compound & symmetry & system & theory & remark & result \\
\hline
orthorhombic O2Si & Cmcm, no. 63 & (010) surface plane & ML-r2SCAN+rVV10 & - & ionization potential 8.79 eV \\
hexagonal AcInO3 & P6_3cm, no. 185 & Ac vacancy diffusion, ion charge: 3, path: the easiest & ML-r2SCAN on a learned potential's paths & - & migration barrier 2.54 eV \\
YTi2Ge2 & I4/mmm & - & ML-r²SCAN & - & bulk modulus 106 GPa \\
amorphous Bi44Co44Ti12 oxide & - & - & ML-r²SCAN & a learned potential made the glass & static dielectric constant 22.2 \\
tetragonal Ag2CaF8 & I422, no. 97 & - & ML-r²SCAN & without LO-TO splitting & highest zone-center phonon 593 cm-1 \\
monoclinic AlIn3Li4S8 & Cc, no. 9 & carriers: holes & ML-HSE06 with spin-orbit coupling where it matters, averaged at 300 K, over all directions & - & mean hole mass in HSE06 1.46 mₑ \\
Ba2LaFeO5 & P3 & - & ML-r2SCAN+U+rVV10 and HSE06 & - & electronic permittivity 3.89 \\
Mo3Y on top of a-Al2O3 & - & - & ML-r²SCAN & a learned potential made the glass; this method failed a lab check & effective work function 3.48 eV \\